- ScAlO₃ (scandium aluminate) (R3̄), (101̄4) slab: ML-r2SCAN surface formation energy 1.50 J m⁻²
- Cr₄₆Rh₇Al₆(001) surface (I4/mmm): ML-r2SCAN workfunction 4.22 eV